Read every value below as a machine-learned estimate of what the stated method would give, not as a calculation or measurement. Some random noise has been added.

In this work, the pair binding energy (neutral defects, positive if bound) for Br on the O site next to the O self-interstitial in alpha-quartz silica at the ML-HSE level is 4.21 eV.
This section concerns a substitutional In atom where Zr meets Si (111) (remark: an idealized interface), whose interfacial dopant segregation energy in ML-r²SCAN is about -1.29 eV.
For the work of adhesion (energy per area to part the interface into relaxed surfaces, leaving the impurity where the energy is lower) of a layer of Au (111) on a substrate of rock salt-type NaF (001) with Mn at 11.5 atoms per nm² sandwiched between them (remark: this method failed a lab check: a work of adhesion's change between two substrates), ML-r²SCAN+rVV10 yields about 1.03 J/m2.
As for the Mo (110)/TaN-terminated ε-Fe2N-type Ta2N (10-11) interface with 1.1e15 Ti atoms per square centimetre (remark: not checked against measurements), the relaxed separation energy per unit area with ML-r²SCAN comes out at 4.04 J/m2.
We report the ML-HSE association energy for neutral pair from neutral constituents (energy cost of separating the pair) for the Ta_In-V_In associate in CuAu-I ordered In0.5Ga0.5As (alloy with ordered site occupancy) as 1.2 eV.
The entry for a defect pair of a substitutional sodium impurity at the aluminum site and a substitutional nitrogen impurity at the oxygen site in alpha-Al2O3 (R-3c) records the ML-HSE E_bind (> 0 is attractive) for neutral pair from neutral constituents as -0.1 eV.
For S substituting for Ge next to Pd substituting for Ge in zinc blende Si0.5Ge0.5 (F-43m, alloy with ordered site occupancy), the binding energy (positive if they attract) (between neutral defects) expected from ML-HSE is 1.64 eV.
Turning to the complex formed when a single Na interstitial joins the vacancy-centred As2V cluster in diamond cubic silicon (Fd-3m), the ML-HSE attachment energy (one extra neutral interstitial joining a neutral cluster, positive if bound) amounts to 2.3 eV.
The ML-r²SCAN functional places the best-site segregation energy for the Sn_Si substitutional defect at the interface between IrO2 and Si (110) (remark: an idealized interface) at -0.42 eV.
ML-HSE | the cobalt–carbon complex (Co<sub>Ge</sub>–C<sub>Ge</sub>) in Ge | association energy (neutral defects, > 0 is attractive) | about 0.8 eV
If ML-HSE is used for Hf on Si's site next to Pd on Ge's site in zinc-blende SiGe (F-43m, an ordered alloy), the resulting binding energy E_b for neutral defects (positive means attraction) is about 1.62 eV.
At the ML-r²SCAN level, the work of adhesion (energy per area to part the interface into relaxed surfaces, leaving the impurity where the energy is lower) for Sn (100) deposited over B at 2.6 atoms per nm² on TaN (10-10) (tungsten carbide type) (remark: not checked against measurements) is 0.77 J/m2.
[ML-HSE] The binding energy (positive if they attract) (between neutral defects) for a defect pair of interstitial Ti and a Ni substitutional on Zn in B4 ZnO is about 3.5 eV.
The short answer is that the ML-r²SCAN segregation energy per atom (most stable interface position minus a position inside the semiconductor) for Te on the Si sublattice at the interface between WNi4 and Si (110) (remark: an idealized interface) is about -1.44 eV.
Estimated trapping energy (energy released when the neutral cluster binds one more neutral interstitial) for the defect in diamond cubic elemental silicon (Fd-3m) made by adding interstitial Ni to a vacant site bordered by two Sn in substitutional positions (ML-HSE): 2.4 eV.
